Rough figures, taken from calculations and perturbed at random

When Sn migration by the interstitial mechanism in InP (space group F-43m) (zinc-blende, charge 0) is calculated with approximate HSE06, the hopping barrier for long-range diffusion (in all three dimensions) is 1.27 eV.